Estimates, from a fitted model

For each compound: ML-estimated E_g [electronvolts]; ML-estimated linear thermal expansion coefficient [10⁻⁶/K]; ML-estimated highest optical phonon frequency [cm⁻¹]; ML-estimated thermal conductivity [W/mK]; ML-estimated ΔH_f [eV/at.]
CdCu2GeSe2.1S1.9: 1.68 9 359 1.7 -0.46
Cu4HfSe4: 1.47 11 262 1.1 -0.63
Cd3BeLu4Ge4Te18: 0.79 13 320 0.67 -0.66
NiS0.97Se0.03: 0.28 14 349 10 -0.51
F2MoS2: 2.41 24 692 2.3 -1.47
V5O6 (P-31c, trigonal): 0.18 12 561 7.7 -2.42
ordered V6Sn0.5Ge1.5Se13: 0.33 12 351 1.3 -0.76
Ag2CuSbS3: 1.66 14 339 0.31 -0.24